Machine-learning estimates, not calculations

crystal; symmetry; system; method; neutral binding energy [eV]
wurtzite ZnO; P63mc; interstitial Be next to interstitial Li; surrogate HSE06; -0.48